compound	symmetry	case	method	remark	result
InGeSiAs	I212121	-	ML-r2SCAN meta-GGA	-	compression modulus 67 GPa
Cs2MnH9	P63/mmc	interstitial Mn	ML-HSE06 hybrid DFT	further charges may be stable	(+/0) thermodynamic transition level above the valence band edge 3.45 eV
GdTaO4	P2/c	at 300 K	ML-r2SCAN meta-GGA	-	κL (isotopically pure) 7.3 W m⁻¹ K⁻¹
CsAsSe2	Fmmm, no. 69	-	ML-r2SCAN+rVV10	-	hole eff. mass 1.51 m_0